Estimates for ideal, clean interfaces

Formula & Functional & Remark & Work of separation [J/m²] \\
\hline
Ir2Si(010) on top of Cr3C(011) & ML-predicted r²SCAN+rVV10 & - & 5.2 \\
Pnma Ni2Ge(001) on Cmce Ga(111) & ML-predicted r²SCAN+rVV10 & - & 3.3 \\
Pt(001) on NbSi2(0001) (C40 structure) & ML-predicted r²SCAN+rVV10 & this method has passed no lab check, and failed one on pairs that react & 5 \\
Cr(111) on top of Na(110) & ML-predicted r²SCAN+rVV10 & - & 1.3 \\